Provenance: each value below was estimated by a machine-learned model emulating the named method, and none was calculated or measured. Some random noise has been added.

Surrogate r2SCAN predicts the interface segregation energy (referenced to the dopant inside the semiconductor, negative if the best interface site attracts it) for an interstitial Al atom in the interfacial region of RhSb/Si(001) (remark: an idealized interface) to be -2.7 eV.
When the nearest-neighbour configuration of substitutional Ba on the Si site and a vacancy left by a missing Si atom in SiGe, ordered as zinc blende (the real alloy is random) (remark: all defects neutral) is treated with surrogate HSE06, the defect-pair binding energy is 2.6 eV.
Surrogate HSE06 | the vanadium interstitial as a nearest neighbour of the Cr-on-Ge substitution in germanium | pair binding strength (energy by which the neutral pair lies below its separate neutral constituents) | 2.8 eV
In this work, the minimum segregation energy (interface minus semiconductor interior, at the most favourable site) for a single Hf interstitial at the boundary between Si(111) and a film of NiGe (remark: an idealized interface) at the surrogate r2SCAN level is -2.1 eV.
For the work of separation of the interface between Na(110) and TaN-ended ε-TaN-type TaN(0001) containing Cl at an areal density of 2.1 nm^-2 (remark: this method has passed no lab check, and failed one on pairs that react), surrogate r2SCAN+rVV10 yields 1.96 J/m².
Applied to the first-neighbour pair formed by the vanadium-on-Zn substitution and the Fe interstitial in ZnO (remark: all defects neutral), surrogate HSE06 gives the defect-defect binding energy as 1.4 eV.
Surrogate r2SCAN puts the solute segregation energy (energy with the dopant at its preferred interface site less that with it in the semiconductor) for one Ti atom in an interstitial position in the interfacial region of ZrGa/Si(110) (remark: an idealized interface) at -1.8 eV.
If you need the segregation energy for the vanadium interstitial placed at the Cd (hcp)-on-SiGe(110) interface (remark: an idealized interface), surrogate r2SCAN gives -0.4 eV.
System: the 1NN complex of one O atom in an interstitial position with interstitial Ta in Y2O3 (Ia-3); functional: surrogate HSE06; neutral-pair binding energy (positive when the pair is more stable than its separate neutral parts): 5.4 eV.
Here the defect-defect binding energy for one Pd atom in an interstitial position and the H_O substitutional defect on neighbouring sites in La2O3 (P-3m1) (remark: all defects neutral) is given by surrogate HSE06 as 3.9 eV.
Question: For an extra Sc atom between lattice sites at the interface that Ge(111) forms with GdSi2 (ThSi2 type) (remark: an idealized interface), what is the dopant segregation energy in surrogate r2SCAN? Answer: -2.3 eV.
The relaxed work of separation (cost per unit area of detaching the film, with the impurity on the more favourable face) that surrogate r2SCAN assigns to a film of Au(111) on Si-ended La2SiO5(010) (X1 oxyorthosilicate structure) with an amount of Si equivalent to 0.18 ML at the interface (remark: not checked against measurements) is about 0.6 J/m2.
For the Mo8P5 (relaxed from COD 1527600)/Ge(001) heterointerface hosting Te at a site normally held by Ge (remark: an idealized interface), the surrogate r2SCAN interfacial segregation energy (energy at the preferred interface site, taking the semiconductor interior as zero) is -2.3 eV.
With exchange and correlation described by surrogate HSE06, the total complex binding energy (summed formation energies of the neutral constituents minus that of the neutral cluster) for the GaAsV cluster in silicon is 3.42 eV.
